Ag₂RbZnF₆ in Cmc2₁ was studied in ML-HSE06, where its estimated band-gap energy equals 0.29 eV.
NaEuP₃O₉ in P1̄ was studied in ML-HSE06, where its estimated band-gap energy equals 2.96 eV.
Within ML-HSE06, Ca₄Al(CN₂)N₃ in P2₁/c is found to have an estimated band-gap energy of 3.22 eV.
Within ML-HSE06, TaNOCl₆ in R3 is found to have an estimated band-gap energy of 3.68 eV.